Estimates, from a fitted model

# ML-estimated bandgap [eV]; ML-estimated volume per atom V₀ [Å³ per atom]
Sr2Ni0.72Zn0.28TeO6, 3.8 12.41
SbTeRu0.5Ir0.5, 0.42 22.0
HGaBr2O7 (P21, no. 4), 4.9 13.78
TaAg3Se4 (P-43m, no. 215), 2.3 27.7
LaMn0.85Co0.15O3, 1.2 12.00
CuTeSe3, 0.9 24.2
SrCuSe0.95S0.05F, 2.8 18.23
K1.6Na0.4MgC2O6, 6.4 12.22
CuFe2Cl8, 2.0 23.7
MnS1.75Te0.25, 1.6 20.3
Ga4Pb0.8Ba0.2S7, 3.0 22.8
Ba2ZrSnO6, 4.5 14.33
Sr2Zn0.1FeCu0.9O5.89 (I4/m), 0.75 11.82
InAsSSe3, 2.0 27.0
LaLiS4Ge, 3.2 22.4
Li2BaGeTe4 (I-42m, no. 121), 1.2 31.0